At the ML-r2SCAN+rVV10 level, amorphous In51Sn27Pd18Ga4 oxide (remark: a learned potential made the glass) shows an E of 110 GPa.